Machine-learning estimates, not calculations

Compound; System; Functional; Remark; Result
monoclinic ZrO2; Be at a site normally held by Zr as a nearest neighbour of substitutional Ti on the Zr site; surrogate HSE06; shallow levels aren't counted; +2/+1 charge-state transition energy above the VBM 0.39 eV
monoclinic HfO2; complex of substitutional Te on the O site and substitutional In on the Hf site at nearest-neighbour separation; ML-predicted HSE06; shallow levels aren't counted; ε(-1/-2) − E_V 5.68 eV